Task: estimate the ML-r2SCAN+U+rVV10 result for MoOCl2 (space group No. 63).
Answer: modulus of rigidity (G) 24.6 GPa

Q: What does ML-DFT-r2SCAN give for non-crystalline Al0.7Hf0.26Ti0.04O1.65 (remark: a learned potential made the glass)?
A: The dielectric constant κ (static) is 11.9.